Machine-learning estimates, not calculations

ML-estimated r2SCAN gives As migration by the interstitial mechanism in GeO2 (P42/mnm) (rutile, charge -1) a migration enthalpy of 1.11 eV.
estimated r2SCAN gives Mo_i carrying total charge +4 in ZrO2 (monoclinic) a migration barrier of 2.22 eV.
surrogate r2SCAN gives diffusing Ba interstitials [+2] in Sc2O3 (Ia-3) (bixbyite) a migration energy of 2.1 eV.
ML-estimated r2SCAN gives Cu_int in the +2 charge state in MgO (rock-salt) a rate-limiting migration barrier of 0.78 eV.
ML-estimated r2SCAN gives mobile interstitial B in Nb (bcc) a rate-limiting migration barrier of 0.91 eV.
surrogate HSE06 gives the Ge interstitial [+4] in orthorhombic YF3 a diffusion barrier of 2.04 eV.
estimated r2SCAN gives the +1 state of mobile interstitial Fe in C (Fd-3m) (diamond-cubic) a diffusion barrier of 1.12 eV.
ML-estimated r2SCAN predicts that vacancy-mediated S_Ni (V_Ni partner) in orthorhombic NiSi has a migration barrier of 2.16 eV.
ML-estimated r2SCAN predicts that Re on the N site paired with a N vacancy in TiN (rock-salt) has an activation energy for migration of 3.93 eV.
surrogate r2SCAN gives interstitial As in charge state 0 in 4H-SiC a rate-limiting migration barrier of 1.82 eV.
estimated HSE06 gives the -1 state of Sb interstitial in bulk 2H-WS2 a migration energy of 1.02 eV.
estimated r2SCAN predicts that Ba substituting Ni and migrating via a Ni vacancy in NiSi2 (fluorite-type) has a rate-limiting migration barrier of 3.19 eV.